Predictions of a model fitted to DFT for possibly hypothetical materials (not simulated directly):

Q: What does ML-PBEsol + spin-orbit coupling give for ZrSiTe (space group P4/nmm)?
A: The phonon-limited resistivity at 300 K is 19.7 μΩ cm.

Task: estimate the ML-r2SCAN result for Rb5La4Sn4O16F (space group #82).
Answer: electronic permittivity 3.52

Task: estimate the ML-r2SCAN+rVV10 with HSE06 band edges result for ML palladium diselenide supported on PdBi2 (remark: this method failed a lab check).
Answer: electron barrier 0.62 eV

Task: estimate the ML-r2SCAN result for amorphous SiO2/HfO2 with a mixed-oxide dipole layer (50% Nb, 50% Ce, 10.9×10¹⁴ cations/cm²) (remark: a learned potential made the glass; this method failed a lab check; the HfO2 is largely crystalline).
Answer: threshold shift -0.432 V